Within ML-r2SCAN, RbAlSiTe$_{4}$ (I222, #23) is found to have a r2SCAN electronic dielectric constant of 5.71.
Within ML-r2SCAN+rVV10, a-Sr$_{0.92}$Zr$_{0.08}$O$_{x}$N$_{y}$ (N/(N+O) = 0.34) (remark: a learned potential made the glass) is found to have a density of 4.28 g cm⁻³.
N at the O position in Y$_{3}$ScO$_{6}$ (Ia$\bar{3}$, #206) was studied in ML-HSE06 (remark: further charges may be stable), where its acceptor ionization energy (0/-) equals 2.33 eV.
BaZrSe$_{3}$ (barium zirconium selenide) (Pnma, #62) was studied in ML-r2SCAN, where its m$_{h}$ equals 0.66 mₑ.
Within ML-r2SCAN+rVV10, ordered HfSe$_{0.5}$S$_{1.5}$ (C2/m, #12) is found to have a shear elastic modulus of 23.6 GPa.
MgMn$_{2}$Ga$_{2}$O$_{8}$ (P2, #3) was studied in ML-r2SCAN+U (remark: without LO-TO splitting), where its highest-frequency Γ mode without LO–TO splitting equals 739 cm-1.
AlZr$_{3}$GeSiTe$_{3}$ (Pmn2$_{1}$, #31) was studied in ML-r2SCAN+rVV10, where its E$_{form}$ equals -0.91 eV per atom.
a-Si$_{0.62}$B$_{0.3}$C$_{0.08}$ (mass density 2.280 g cm⁻³) was studied in ML-r2SCAN+rVV10 (remark: a learned potential made the glass), where its Young's modulus of elasticity equals 136 GPa.
Within ML-r2SCAN, Ba3CdZnSc2As2O5 (I-4m2) is found to have an electronic dielectric constant of 6.56.
CsAu$_{2}$AsS$_{4}$ (I222, #23) was studied in ML-r2SCAN+rVV10, where its E$_{form}$ equals -0.42 eV per atom.
LiMn$_{2}$CuNO$_{8}$ (P$\bar{1}$, #2) was studied in ML-HSE06, where its electronic dielectric constant equals 4.52.
Within ML-r2SCAN, a BeIn electrode on a-Al$_{2}$O$_{3}$ (remark: a learned potential made the glass) is found to have a work of adhesion W$_{ad}$ for rigid separation of 1.37 J m⁻².